Surrogate-model predictions

We ran ML-estimated r²SCAN on Pd migration by the interstitial mechanism in GeO2 in P42/mnm (rutile, charge +1) and found that its migration barrier is 0.44 eV.

We ran ML-r²SCAN on diffusion of selenium-site gallium via selenium vacancies in ZnSe (zinc(II) selenide) (2+ charge state) and found that its migration barrier is 1.64 eV.

When N migration by the interstitial mechanism in LaAlO3 in R-3c (rhombohedral, charge +1) is calculated with ML-predicted r²SCAN, the migration barrier is 1.63 eV.

When boron hopping between interstitial positions in rhombohedral lithium metatantalate (1+ charge state) is calculated with estimated HSE06, the migration barrier is 1.22 eV.

We ran surrogate r²SCAN on scandium hopping between interstitial positions in GaN (gallium(III) nitride) (3+ charge state) and found that its migration barrier is 1.61 eV.

When Hf migration by the interstitial mechanism in BeO in P63mc (wurtzite, charge +2) is calculated with ML-predicted r²SCAN, the migration barrier is 1.62 eV.

We ran ML-HSE06 on silicon hopping between interstitial positions in ZnO (zinc(II) oxide) (2+ charge state) and found that its migration barrier is 1.05 eV.

When zirconium hopping between interstitial positions in ordered zinc-blende Si$_{0.5}$Ge$_{0.5}$ (4+ charge state) is calculated with surrogate r²SCAN, the migration barrier is 1.96 eV.

When diffusion of molybdenum-site carbon via molybdenum vacancies in Mo (molybdenum) is calculated with ML-estimated r²SCAN, the migration barrier is 1.5 eV.

We ran ML-HSE06 on Ag migration by the interstitial mechanism in HfO2 in P21/c (monoclinic, charge 0) and found that its migration barrier is 1.85 eV.

When S migration by the vacancy mechanism in Al2O3 in C2/m (θ-phase, on O's site, paired with a vacancy of O, charge -2) is calculated with ML-estimated r²SCAN, the migration barrier is 4.62 eV.

We ran ML-predicted r²SCAN on diffusion of indium-site strontium via indium vacancies in bixbyite indium sesquioxide (4- charge state) and found that its migration barrier is 2.26 eV.